formula & theory & remark & result \\
\hline
a-Al₀.₇Tm₀.₃O₁.₅/GaSb insulator-semiconductor interface & ML-r2SCAN with hybrid band edges & a learned potential made the glass; this method failed a lab check; 4f levels left out & conduction band offset (Al₀.₇Tm₀.₃O₁.₅ relative to GaSb) 2.40 eV \\
a-Sn₀.₈Hf₀.₂O₁.₂₂P₀.₅₂/GaN insulator-semiconductor interface & ML-r2SCAN with hybrid band edges & a learned potential made the glass; this method failed a lab check & conduction band offset (Sn₀.₈Hf₀.₂O₁.₂₂P₀.₅₂ relative to GaN) 0.68 eV \\
a-Ta₀.₈Y₀.₂O₂.₃/Si insulator-semiconductor interface & ML-r2SCAN with hybrid band edges & a learned potential made the glass; this method failed a lab check & conduction band offset (Ta₀.₈Y₀.₂O₂.₃ relative to Si) 0.79 eV \\
amorphous Tm0.8Ba0.2O1.4 on GaN & ML-r2SCAN with hybrid band edges & a learned potential made the glass; this method failed a lab check; 4f levels left out & conduction band offset (Tm₀.₈Ba₀.₂O₁.₄ relative to GaN) 1.50 eV \\
a-Si₀.₉Dy₀.₁O₁.₉₅/GaN insulator-semiconductor interface & ML-r2SCAN with hybrid band edges & a learned potential made the glass; this method failed a lab check; 4f levels left out & conduction band offset (Si₀.₉Dy₀.₁O₁.₉₅ relative to GaN) 3.78 eV \\
amorphous LuSiO4 on GaN & ML-r2SCAN with hybrid band edges & a learned potential made the glass; this method failed a lab check & conduction band offset (LuSiO₄ relative to GaN) 2.86 eV \\
amorphous Y0.9La0.1O1.5 on monolayer MoSe2 & ML-r2SCAN with hybrid band edges & a learned potential made the glass; this method failed a lab check & conduction band offset (Y₀.₉La₀.₁O₁.₅ relative to MoSe₂) 3.05 eV \\
amorphous In0.9Sc0.1O1.5 on 4H-SiC & ML-r2SCAN with hybrid band edges & a learned potential made the glass; this method failed a lab check & conduction band offset (In₀.₉Sc₀.₁O₁.₅ relative to 4H-SiC) -1.85 eV \\
amorphous Be0.5Ta0.5O1.5N0.17 on Si3Ge & ML-r2SCAN with hybrid band edges & a learned potential made the glass; this method failed a lab check & conduction band offset (Be₀.₅Ta₀.₅O₁.₅N₀.₁₇ relative to Si₃Ge) 0.96 eV \\
a-In₀.₇Al₀.₃O₁.₅/MoSe₂ monolayer insulator-semiconductor interface & ML-r2SCAN with hybrid band edges & a learned potential made the glass; this method failed a lab check & conduction band offset (In₀.₇Al₀.₃O₁.₅ relative to MoSe₂) -0.69 eV \\
a-HfTe₂/GaN insulator-semiconductor interface & ML-r2SCAN with hybrid band edges & a learned potential made the glass; this method failed a lab check & conduction band offset (HfTe₂ relative to GaN) 0.98 eV \\
amorphous Nb0.6Si0.4O2.3 on GaP & ML-r2SCAN with hybrid band edges & a learned potential made the glass; this method failed a lab check & conduction band offset (Nb₀.₆Si₀.₄O₂.₃ relative to GaP) 0.44 eV \\